Approximate values: calculated results with some random noise added.

The approximate HSE06 hybrid DFT data give the association energy for Fermi level in the middle of the gap (isolated defects minus complex) for the C-Ta pair (C(S)–Ta(Mo)) in molybdenite (MoS2) (P6_3/mmc, No. 194) as about -0.6 eV.
Applied to the Mg-Li pair (Mg(Hf)–Li(i)) in monoclinic HfO2 (remark: the host may rearrange around Mg_Hf–Li_i(+1); the host may rearrange around Mg_Hf(+2)), approximate HSE06 hybrid DFT gives the association energy for Fermi level at the host's own trapped hole's level (isolated defects minus complex) as about 0.11 eV.
Density functional theory with approximate HSE06 hybrid DFT puts the association energy for Lu(Hf)^{-1} + S(O)^{0} ⇌ (Lu(Hf)-S(O))^{-1} (isolated defects minus complex) for the Lu-S pair (Lu(Hf)–S(O)) in baddeleyite-type HfO2 (remark: a level of Lu_Hf–S_O may be missing) at -0.11 eV.
For the association energy for V(Mg)^{-2} + V(Mg)^{-1} ⇌ (V(Mg)-V(Mg))^{-3} (isolated defects minus complex) of a magnesium divacancy (V(Mg)–V(Mg)) in rock-salt MgO, approximate HSE06 hybrid DFT yields about -0.47 eV.
According to approximate PBE0, the association energy for N(O)^{+2} + Ta(Hf)^{+1} ⇌ (N(O)-Ta(Hf))^{+3} (isolated defects minus complex) for N on O's site next to Ta on Hf's site in HfZrO4 (Pc, an ordered alloy) equals 0.23 eV.
Approximate r2SCAN meta-GGA predicts the association energy for As(Ga)^{+2} + Cu(Ga)^{-1} ⇌ (As(Ga)-Cu(Ga))^{+1} (isolated defects minus complex) for As on Ga's site next to Cu on Ga's site in zinc-blende GaAs (F-43m) to be 0.88 eV.
The approximate r2SCAN meta-GGA result for the association energy for N(O)^{+1} + H(i)^{+1} ⇌ (N(O)-H(i))^{+2} (isolated defects minus complex) of N on O's site next to interstitial H in rutile SnO2 (P42/mnm) is about -0.25 eV.
With the approximate r2SCAN meta-GGA functional, the association energy for F(S)^{0} + F(S)^{0} ⇌ (F(S)-F(S))^{0} (isolated defects minus complex) for the F-F pair (F(S)–F(S)) in 2H-MoS2 works out to about 0.11 eV.
Approximate HSE06 hybrid DFT association energy for Fermi level in the middle of the gap (isolated defects minus complex) for B on Ge's site next to interstitial F in diamond-cubic Ge (Fd-3m): about 0.2 eV.
At the approximate r2SCAN meta-GGA level, the association energy for S(O)^{0} + Zr(Si)^{-1} ⇌ (S(O)-Zr(Si))^{-1} (isolated defects minus complex) for the S-Zr pair (S(O)–Zr(Si)) in α-quartz O2Si is about 0.4 eV.
Method: approximate r2SCAN meta-GGA; property: association energy for In(Hf)^{-1} + Cu(i)^{-1} ⇌ (In(Hf)-Cu(i))^{-2} (isolated defects minus complex); structure: the In-Cu pair (In(Hf)–Cu(i)) in monoclinic HfO2 (P2_1/c, No. 14) (remark: the host may rearrange around In_Hf–Cu_i(-2)); value: about -0.26 eV.
Density functional theory with approximate HSE06 hybrid DFT puts the association energy for B(C)^{0} + Si(C)^{0} ⇌ (B(C)-Si(C))^{0} (isolated defects minus complex) for the B-Si pair (B(C)–Si(C)) in 4H-CSi at about 0.3 eV.
The approximate HSE06 hybrid DFT association energy for O(N)^{-1} + Zr(Al)^{0} ⇌ (O(N)-Zr(Al))^{-1} (isolated defects minus complex) for the O-Zr pair (O(N)–Zr(Al)) in wurtzite AlN is about 1.65 eV.
For the association energy for Si(Al)^{-1} + Zr(Al)^{-1} ⇌ (Si(Al)-Zr(Al))^{-2} (isolated defects minus complex) for the Si-Zr pair (Si(Al)–Zr(Al)) in alpha-Al2O3 (R-3c, No. 167), the approximate HSE06 hybrid DFT value is 1.81 eV.
Our approximate HSE06 hybrid DFT estimate of the association energy for Fermi level at the conduction band minimum (isolated defects minus complex) for the S-vacancy pair (S(O)–V(Zn)) in B4 OZn (remark: S_O–v_Zn can rearrange into a lower defect) is 0.28 eV.
